Surrogate-model predictions

ML-r2SCAN+rVV10 predicts that a hexagonal PtSn (10-11)/hexagonal TaSi2 (10-10) stack has an ideal work of separation of 3.4 J m⁻².
ML-r2SCAN+rVV10 gives a cubic SrMg (111)/trigonal Tm2O2S (0001) stack (remark: this method failed a lab check: work of separation) an ideal work of separation of 1.5 J m⁻².
ML-r2SCAN+rVV10 gives C2/m NbSb2(20-1) on Fdd2 Sr3As4(010) (remark: this method failed a lab check: work of separation) an ideal work of separation of 0.9 J m⁻².
ML-r2SCAN+rVV10 gives a CaCu5-type ThIr5 (10-10)/cubic ZnSe (110) stack (remark: this method failed a lab check: work of separation) an ideal work of separation of 2.1 J m⁻².
ML-r2SCAN+rVV10 predicts that a B2 HoRh (110)/orthorhombic LaInO3 (001) stack (remark: this method failed a lab check: work of separation) has an ideal work of separation of 2.6 J m⁻².
ML-r2SCAN+rVV10 gives Tl (0001)/rock salt-structured MgO (110) (remark: this method failed a lab check: a work of adhesion's change between two substrates) an ideal work of separation of 0.9 J m⁻².
ML-r2SCAN+rVV10 gives an α-W (110)/rhombohedral Bi2GeTe4 (0001) stack (remark: this method failed a lab check: work of separation) an ideal work of separation of 1.9 J m⁻².
ML-r2SCAN+rVV10 predicts that P-6m2 NbN(10-11) on F-43m GaAs(110) (remark: this method failed a lab check: work of separation) has an ideal work of separation of 2.4 J m⁻².
ML-r2SCAN+rVV10 predicts that a tetragonal NbAs (001)/cubic Ca3BiN (100) stack (remark: this method failed a lab check: work of separation) has an ideal work of separation of 2.1 J m⁻².
ML-r2SCAN+rVV10 gives a trigonal MgO2H2 (0001)/cubic Cs2GeF6 (111) stack an ideal work of separation of 0.3 J m⁻².
ML-r2SCAN+rVV10 gives a hexagonal PtSb (10-10)/tetragonal InGaP2 (100) [zincblende (110)] stack (remark: this method failed a lab check: work of separation) an ideal work of separation of 1.4 J m⁻².
ML-r2SCAN+rVV10 predicts that Bi (0001)/HfO2 (100) (polar orthorhombic hafnia type) (remark: this method failed a lab check: a work of adhesion's change between two substrates) has an ideal work of separation of 0.4 J m⁻².
ML-r2SCAN+rVV10 gives a cubic Yb (100)/tetragonal TiGa3 (112) stack an ideal work of separation of 2.1 J m⁻².
ML-r2SCAN+rVV10 gives Sb(0001) on Si-ended Mo3Si(110) (A15 structure) (remark: this method has passed no lab check, and failed one on pairs that react) an ideal work of separation of 1.1 J m⁻².
ML-r2SCAN+rVV10 gives a trigonal GeO2 (10-11)/anti-Ruddlesden–Popper Ca4Bi2O (001) stack an ideal work of separation of 1.6 J m⁻².
ML-r2SCAN+rVV10 gives a tetragonal NbTe4 (111)/orthorhombic PbBr2 (001) stack (remark: this method failed a lab check: work of separation) an ideal work of separation of 0.3 J m⁻².